Machine-learning estimates, not calculations

[ML-r2SCAN+rVV10] Na(110) bonded to LaOBr(001) (remark: this method failed a lab check: a work of adhesion's change between two substrates): ideal work of separation (W_sep) = 0.28 J/m²
[ML-r2SCAN+rVV10] TiGe2(001)/BaMg2Sb2(0001) junction (remark: this method failed a lab check: work of separation): separation work = 1.48 J/m²
[ML-r2SCAN+rVV10] Nb2O5(100)/SrMg2N2(0001) junction: separation work = 1.05 J/m²
[ML-r2SCAN+rVV10] SrNb4O6(001)/KErTe2(10-14) junction (remark: this method failed a lab check: work of separation): separation work = 0.99 J/m²
[ML-r2SCAN+rVV10] LaPt2(111)/NaRhO2(0001) junction (remark: this method failed a lab check: work of separation): separation work = 1.61 J/m²
[ML-r2SCAN+rVV10] Rh(111)/SrAg5(11-21) junction: separation work = 2.78 J/m²
[ML-r2SCAN+rVV10] Sc(0001) bonded to MoSi2(101) (remark: this method has passed no lab check, and failed one on pairs that react): ideal work of separation (W_sep) = 3.99 J/m²
[ML-r2SCAN+rVV10] hexagonal GaN(0001)A/AlTaO4(010) junction: separation work = 1.44 J/m²
[ML-r2SCAN+rVV10] TcP3(100)/LiC(101) junction: separation work = 0.32 J/m²
[ML-r2SCAN+rVV10] Ce(111) bonded to LiTaO3(11−20) (remark: this method failed a lab check: a work of adhesion's change between two substrates): ideal work of separation (W_sep) = 1.98 J/m²
[ML-r2SCAN+rVV10] Pt(111)/BaAg5(11-21) junction: separation work = 2.89 J/m²
[ML-r2SCAN+rVV10] Ca(001) bonded to Ti-terminated PbTiO3(100) (remark: this method failed a lab check: a work of adhesion's change between two substrates): ideal work of separation (W_sep) = 2.61 J/m²
[ML-r2SCAN+rVV10] Nb2C(100)/Ni2B(101) junction: separation work = 4.31 J/m²
[ML-r2SCAN+rVV10] Co2B(101)/Sr2Ge(001) junction (remark: this method failed a lab check: work of separation): separation work = 2.09 J/m²
[ML-r2SCAN+rVV10] HfTe3(001)/Cu3NbSe4(110) junction (remark: this method failed a lab check: work of separation): separation work = 0.55 J/m²
[ML-r2SCAN+rVV10] ScPt3(100)/CaZn2As2(10-11) junction (remark: this method failed a lab check: work of separation): separation work = 1.92 J/m²